Surrogate-model predictions

surrogate r2SCAN+rVV10 gives I4/mcm KN3(001) on I-42d CuPN2(101) an interfacial work of separation of 0.67 J/m^2.
surrogate r2SCAN+rVV10 gives tetragonal TaTe4 (100) grown on cubic FeRh (100) an interfacial work of separation of 2.11 J/m^2.
surrogate r2SCAN+rVV10 gives orthorhombic ScGe (010) grown on antifluorite Rh2P (111) an interfacial work of separation of 2.6 J/m^2.
surrogate r2SCAN+rVV10 predicts that cubic Nb3Al2C (110) grown on bcc Na (110) has an interfacial work of separation of 1.37 J/m^2.
surrogate r2SCAN+rVV10 predicts that β′-TaRu (101) grown on hcp Er (10-10) has an interfacial work of separation of 3.41 J/m^2.
surrogate r2SCAN+rVV10 gives B2 HoRh (110) grown on tetragonal AlGaAs2 (112) [zincblende (110)] (remark: this method failed a lab check: work of separation) an interfacial work of separation of 2.11 J/m^2.
surrogate r2SCAN+rVV10 gives I4/mmm SrGa4(101) on I41/amd Sn(110) an interfacial work of separation of 1.31 J/m^2.
surrogate r2SCAN+rVV10 gives orthorhombic PtGe (001) grown on tetragonal WSi2 (110) an interfacial work of separation of 2.54 J/m^2.